Rough figures, taken from calculations and perturbed at random

Formula, Space group, System, Functional, Remark, Result
monoclinic hafnia, -, Al-on-Hf substitution complexed with a Ca-on-Hf substitution (Al(Hf)–Ca(Hf)), approximate HSE06, the host may rearrange around Al_Hf–Ca_Hf(0); the host may rearrange around Ca_Hf(0), pairing energy (energy released on pairing) for Al(Hf) (q = 0) + Ca(Hf) (q = 0) ⇌ (Al(Hf)-Ca(Hf)) (q = 0) 1.21 eV
4H-SiC, P63mc, interstitial C next to interstitial F, approximate HSE06, -, (1-/2-) charge transition level above the VBM 2.48 eV
bixbyite indium(III) oxide, "Ia-3, No. 206", Si-on-In substitution complexed with a Zn-on-In substitution (Si(In)–Zn(In)), approximate HSE06, -, pairing energy (energy released on pairing) for Si(In) (q = +1) + Zn(In) (q = 0) ⇌ (Si(In)-Zn(In)) (q = +1) 1.18 eV
rock-salt magnesia, -, oxygen divacancy (Va(O)–Va(O)), approximate HSE06, -, pairing energy (energy released on pairing) for Fermi energy at the valence band edge -1.41 eV